Predictions of a model fitted to DFT for possibly hypothetical materials (not calculations).

ML-r²SCAN predicts that ReInNb3Sm3O17 in P2_1/c, #14 (at 300 K) has a lattice thermal conductivity κ_l in the absence of isotopic disorder of 1.95 W m⁻¹ K⁻¹.

ML-r2SCAN+rVV10 gives SnKRbSe2S in P-1, #2 (at 300 K) a lattice thermal conductivity κ_l in the absence of isotopic disorder of 0.48 W m⁻¹ K⁻¹.

ML-r2SCAN+rVV10 predicts that ordered Mg0.25Zn0.75S in R-3, #148 has a r2SCAN-BTE orientationally averaged lattice thermal conductivity at 300 K in the isotopically pure limit of 13.2 W m⁻¹ K⁻¹.

ML-r²SCAN gives ordered Ga0.5In0.5F3 in P-42_1m, #113 (temperature: 300) a r2SCAN-BTE orientationally averaged lattice thermal conductivity at 300 K in the isotopically pure limit of 5.0 W m⁻¹ K⁻¹.

ML-r2SCAN+rVV10 gives Rb5Sb3O2 in Pbam, #55 (at 300 K) a lattice thermal conductivity κ_l in the absence of isotopic disorder of 0.57 W m⁻¹ K⁻¹.

ML-r2SCAN+rVV10 gives Be2CaSe3 in Imm2, #44 a r2SCAN-BTE orientationally averaged lattice thermal conductivity at 300 K in the isotopically pure limit of 5.3 W m⁻¹ K⁻¹.

ML-r²SCAN gives CdNi2O3 in Cmc2_1, #36 (temperature: 300) a r2SCAN-BTE orientationally averaged lattice thermal conductivity at 300 K in the isotopically pure limit of 9.4 W m⁻¹ K⁻¹.

ML-r²SCAN predicts that WLa2O6 in P4_2/mnm, #136 has a r2SCAN-BTE orientationally averaged lattice thermal conductivity at 300 K in the isotopically pure limit of 3.4 W m⁻¹ K⁻¹.

ML-r²SCAN predicts that AgHgAlS3 in P2221 (temperature: 300) has a r2SCAN-BTE orientationally averaged lattice thermal conductivity at 300 K in the isotopically pure limit of 0.49 W m⁻¹ K⁻¹.

ML-r2SCAN+U+rVV10 gives FeCd5O12 in C2/m, #12 (at 300 K) a lattice thermal conductivity κ_l in the absence of isotopic disorder of 6.4 W m⁻¹ K⁻¹.

ML-r²SCAN predicts that ScGeTaO6 in P4_2nm, #102 (at 300 K) has a lattice thermal conductivity κ_l in the absence of isotopic disorder of 10.9 W m⁻¹ K⁻¹.

ML-r2SCAN+rVV10 gives Al2AsP in I-42d a r2SCAN-BTE orientationally averaged lattice thermal conductivity at 300 K in the isotopically pure limit of 52 W m⁻¹ K⁻¹.